Estimated by a model fitted to DFT

Within ML-r2SCAN+rVV10, TlI(010) with a Ta5N6(0001) overlayer (remark: this method failed a lab check: work of separation) is found to have a work of separation of 1.33 J/m².

InN(10-10) with a tetragonal MoO2(101) overlayer was studied in ML-r2SCAN+rVV10 (remark: this method failed a lab check: work of separation), where its work of separation equals 1.34 J/m².

Within ML-r2SCAN+rVV10, CsICl2(11-20) with a CaBr2(110) overlayer is found to have a work of separation of 0.32 J/m².

Fm-3m CaSe(100) on Cmc21 BaZnF4(010) was studied in ML-r2SCAN+rVV10, where its work of separation equals 0.75 J/m².

NaCl(100) with a Ru5Si3(010) overlayer was studied in ML-r2SCAN+rVV10 (remark: this method failed a lab check: work of separation), where its work of separation equals 0.63 J/m².

Within ML-r2SCAN+rVV10, NaCl(100) with a PbTe(100) overlayer is found to have a work of separation of 0.25 J/m².

Fm-3m HoTe(100) on P-3m1 MgCl2(0001) was studied in ML-r2SCAN+rVV10 (remark: this method failed a lab check: work of separation), where its work of separation equals 0.28 J/m².

I41md NbAs(103) on P63/mmc Ta2AlC(0001) was studied in ML-r2SCAN+rVV10, where its work of separation equals 3.82 J/m².